Estimates for ideal, clean interfaces

surrogate r²SCAN+rVV10 run on I-42d ZnGeAs2(100) on I41/a BaMoO4(001) finished: work of separation = 0.7 J/m²
surrogate r²SCAN+rVV10 run on film of Ga(010) on FeB-structured TiB(101) (remark: this method has passed no lab check, and failed one on pairs that react) finished: work of separation = 2.9 J/m²
surrogate r²SCAN+rVV10 run on P-6m2 MoP(10-10) on R-3m PdCoO2(0001) finished: work of separation = 4.8 J/m²
surrogate r²SCAN+rVV10 run on LaRh2(111)/Rh2P(100) stack finished: work of separation = 3.4 J/m²
surrogate r²SCAN+rVV10 run on HfGe2(010)/Mo2N(001) stack finished: work of separation = 3.1 J/m²
surrogate r²SCAN+rVV10 run on Co2MnSi(110)/YbPd(110) stack finished: work of separation = 2.7 J/m²
surrogate r²SCAN+rVV10 run on I41/a BaMoO4(101) on P42/mnm TiO2(101) finished: work of separation = 0.7 J/m²
surrogate r²SCAN+rVV10 run on Pt3Si(110)/Ti(10-10) stack finished: work of separation = 5.3 J/m²
surrogate r²SCAN+rVV10 run on BaPd(010)/NbIr3(110) stack finished: work of separation = 2.4 J/m²
surrogate r²SCAN+rVV10 run on RuSi(100)/ZnCO3(10-14) stack finished: work of separation = 0.7 J/m²
surrogate r²SCAN+rVV10 run on Pt2Ge(10-10)/Zr9S2(001) stack finished: work of separation = 5 J/m²
surrogate r²SCAN+rVV10 run on film of La(111) on CrB-structured NbB(010) (remark: this method has passed no lab check, and failed one on pairs that react) finished: work of separation = 3.1 J/m²